Neural-network predictions for materials that may not exist

At the ML model of the study of adsorption in HSE06 (starting from r²SCAN's structures) level, the (01-14) surface of TiHf2N3 (P-3m1) shows a N adsorption energy (HSE06) of 0.21 eV.
According to ML-DFT-r2SCAN, a (001) slab of IrYLa (P4/nmm) has an energy of oxygen adsorption with the regularized-restored SCAN (r²SCAN) functional of -2.53 eV.
At the ML-RPBE level, a (10-10) slab of AgY3GeS7 (P6_3) shows an E_ads(H) from RPBE of 0.72 eV.
According to an ML model of the study of adsorption in HSE06 (starting from r²SCAN's structures), a (010) slab of VGeSi (Cmcm) has a H adsorption energy (HSE06) of -0.01 eV.
According to an ML model of the study of adsorption in HSE06 (starting from r²SCAN's structures), a (10-1) slab of Ga5Ir2 (C2/c) has a N adsorption energy (HSE06) of 0.57 eV.
According to ML-DFT-r2SCAN, a (130) slab of Nb3SiTi (Cmcm) has a NH2 adsorption energy (r2SCAN) of -1.87 eV.
According to an ML model of the study of adsorption in HSE06+D4 (starting from r²SCAN's structures), a (114) slab of LiSi4Al3 (I4/mmm) has a S adsorption energy (HSE06+D4) of -1.78 eV.
According to an ML model of the study of adsorption in HSE06 (starting from r²SCAN's structures), a (001) slab of Sn3MgSr3 (Pmmn) has an adsorption energy E_ads of CO calculated with the HSE06 hybrid functional of -0.44 eV.
At the ML model of the study of adsorption in HSE06+D4 (starting from r²SCAN's structures) level, a (021) slab of ZnY (Cmcm) shows a H adsorption energy (HSE06+D4) of -0.98 eV.
According to ML-DFT-r2SCAN, a (100) slab of MgEu2Ca2C3P2 (Pnma) has an energy of fluorine adsorption with the regularized-restored SCAN (r²SCAN) functional of -2.63 eV.
At the ML model of the study of adsorption in HSE06 (starting from r²SCAN's structures) level, a (210) slab of PdWSi (Pnma) shows an O adsorption energy (HSE06) of -0.99 eV.
At the ML-RPBE level, the (10-10) surface of Y2Co7B3 (P6/mmm) shows an E_ads(H) from RPBE of -0.85 eV.
At the ML-RPBE level, a (150) slab of Hf3SiC (Cmcm) shows an E_ads(H) from RPBE of -1.19 eV.
At the ML-RPBE level, a (11-2) slab of IrPa2S6 (P2_1/c) shows a RPBE adsorption energy of CO of -1.16 eV.
According to ML-RPBE, the (010) surface of BaCuGaP2 (Pmc21) has a RPBE adsorption energy of OH of -0.91 eV.
According to ML-RPBE, a (111) slab of Cu3RhTi2 (Fddd) has a RPBE adsorption energy of CO of -1.65 eV.
According to an ML model of the study of adsorption in HSE06+D4 (starting from r²SCAN's structures), a (001) slab of NiGa (P4/mmm) has a S adsorption energy (HSE06+D4) of -1.76 eV.
According to ML-RPBE, a (111) slab of CoFeB (Fmmm) has a RPBE adsorption energy of CO of -1.47 eV.
According to an ML model of the study of adsorption in HSE06+D4 (starting from r²SCAN's structures), a (10-10) slab of Zn2NiMg6 (P-62m) has a H adsorption energy (HSE06+D4) of -0.38 eV.
At the ML model of the study of adsorption in HSE06 (starting from r²SCAN's structures) level, the (11-2) surface of Cu4AlGa (C2/m) shows a H adsorption energy (HSE06) of -0.16 eV.
According to an ML model of the study of adsorption in HSE06+D4 (starting from r²SCAN's structures), a (11-22) slab of Ta6Ti3C8 (P-31m) has an O adsorption energy (HSE06+D4) of -1.80 eV.
At the ML-RPBE level, a (10-1) slab of Co3O4Ga (C2/m) shows an E_ads(H) from RPBE of 0.51 eV.
According to ML-RPBE, a (021) slab of Cu5Ni5Ca2 (Cmmm) has an E_ads(H) from RPBE of -0.65 eV.
According to an ML model of the study of adsorption in HSE06+D4 (starting from r²SCAN's structures), a (001) slab of Pt10Ni4AlHfY (I4mm) has a ΔE_ads(CO) at the HSE06-D4 level of -1.76 eV.
According to ML-RPBE, a (101) slab of Fe4MnB2P (I4/mcm) has an E_ads(H) from RPBE of -0.44 eV.
At the ML-RPBE level, the (11-20) surface of SiPt2S4 (R-3) shows a RPBE adsorption energy of OH of 0.13 eV.
At the ML-RPBE level, a (11-23) slab of W2OsNi6V3Be3 (R-3m) shows a RPBE adsorption energy of OH of -1.25 eV.
At the ML-DFT-r2SCAN level, a (20-1) slab of V5NaC8 (Cm) shows an energy of hydrogen adsorption with the regularized-restored SCAN (r²SCAN) functional of -0.58 eV.
According to ML-RPBE, a (011) slab of Cu22Ga12InAl3 (Immm) has an E_ads(H) from RPBE of -0.10 eV.
At the ML-RPBE level, a (100) slab of RuY4Se3 (Cmmm) shows a RPBE adsorption energy of CO of -1.48 eV.
At the ML-DFT-r2SCAN level, the (010) surface of Hg4RuIr3Ge4 (Pm) shows an energy of hydrogen adsorption with the regularized-restored SCAN (r²SCAN) functional of -0.15 eV.
According to ML-RPBE, a (100) slab of PdPtSiAl (P2_1) has a RPBE adsorption energy of OH of -0.72 eV.